Estimated by a model fitted to DFT

crystal, theory, work of separation [J/m²]
LuIr2 (111) with a SrMg (111) overlayer, ML-estimated r²SCAN+rVV10, 2.76